# Approximate values from a learned model for possibly hypothetical materials (not first-principles results)

formula & symmetry & theory & result \\
\hline
Sr$_{2}$YAlBi$_{2}$O$_{7}$ & Ima2, #46 & ML-r2SCAN+U shifted to the HSE06 gap & estimated onset energy in excess of the band gap E$_{g}$ 0.336 eV \\
ZnNi$_{3}$B$_{4}$O$_{10}$ & P1, #1 & ML-r2SCAN+U & band-gap shift per unit pressure 16 meV/GPa \\